Machine-learning estimates, not calculations

film of VRh3(111) on Sr2TiO4(001) / surrogate r2SCAN+rVV10 (remark: this method failed a lab check: work of separation) / interfacial work of separation 1.46 J/m^2
Al(001)/Mo-terminated cubic perovskite-type SrMoO3(001) interface / surrogate r2SCAN+rVV10 (remark: this method has passed no lab check, and failed one on pairs that react) / interfacial work of separation 2 J/m^2